Calculated results with some random noise added

Compound; Space group; System; Functional; Remark; Result
SnO2; P42/mnm; -4 state of Ge(Sn) diffusing via V(Sn), rutile; approximate HSE06; r2SCAN's barrier changed by -0.31 eV from the smaller supercell to the larger, so it may not be converged in the cell's size; diffusion barrier (in all three dimensions) 2.35 eV
LiTaO3; R3c; migration of interstitial Ag, rhombohedral, charge +1; approximate r2SCAN; -; kinetic barrier to long-range diffusion (in all three dimensions) 2.21 eV
GaAs; F-43m; P interstitial, q = -1, zinc-blende; approximate r2SCAN; -; hopping barrier for long-range diffusion (in all three dimensions) 1.31 eV
Ga2O3; C2/m; Hf migration by the vacancy mechanism, β-phase, on Ga's site, paired with a vacancy of Ga, charge -2; approximate HSE06; r2SCAN's barrier changed by -0.35 eV from the smaller supercell to the larger, so it may not be converged in the cell's size; energy barrier for diffusion (excluding formation) (along [0 1 0]) 2.54 eV
BN; F-43m; chromium migration by the interstitial mechanism, zinc-blende, charge +2, unpaired electrons: 2; approximate r2SCAN; -; hopping barrier for long-range diffusion (in all three dimensions) 2.32 eV
Y2O3; Ia-3; Si interstitial with charge +4, bixbyite; approximate HSE06; -; migration barrier (in all three dimensions) 3.12 eV
Ru; P63/mmc; Zn on the Ru site paired with a Ru vacancy, hcp; approximate r2SCAN; -; migration barrier (in all three dimensions) 1.94 eV
GaN; P63mc; +1 state of mobile interstitial Co, wurtzite, unpaired electrons: 2; approximate r2SCAN; -; kinetic barrier to long-range diffusion (within the (0 0 1) plane) 0.94 eV
SiC; -; interstitially diffusing Ge [0], 3C; approximate HSE06; -; energy barrier for diffusion (excluding formation) (in all three dimensions) 2.25 eV
Nb; -; Co substituting Nb and migrating via a Nb vacancy, bcc; approximate r2SCAN; -; diffusion barrier (in all three dimensions) 1.08 eV
Al2O3; -; Cr_i with charge +3, θ-phase, unpaired electrons: 3; approximate r2SCAN; "r2SCAN's barrier changed by +0.47 eV from the smaller supercell to the larger, so it may not be converged in the cell's size; In r2SCAN a form with the displaced host atom further from the guest, or the host further rearranged, lies up to 0.2 eV below the lowest compact form"; migration barrier (along [0 1 0]) 1.63 eV
YF3; Pnma; interstitial Cu, q = +1, orthorhombic; approximate r2SCAN; -; kinetic barrier to long-range diffusion (along [0 1 0]) 0.54 eV
Ge; -; Ni atom at an interstitial site carrying total charge 0, diamond-cubic; approximate HSE06; -; diffusion barrier (in all three dimensions) 0.32 eV
AlAs; F-43m; interstitial Zn atoms, q = +2, zinc-blende; approximate r2SCAN; -; activation energy for migration (in all three dimensions) 0.76 eV
InP; F-43m; interstitial Ca diffusion, zinc-blende, charge +2; approximate r2SCAN; -; rate-limiting migration barrier (in all three dimensions) 1.14 eV
ZrSiO4; -; C_O–V_O pair, q = -2, zircon-type; approximate HSE06; -; diffusion barrier (in all three dimensions) 3.81 eV
zinc-blende GaP; -; B atom at an interstitial site, q = +1; approximate r2SCAN; -; migration enthalpy (in all three dimensions) 0.89 eV
HfO2; -; Ag(i) [+1], polar orthorhombic; approximate r2SCAN; -; diffusion barrier (along [0 0 1]) 1.04 eV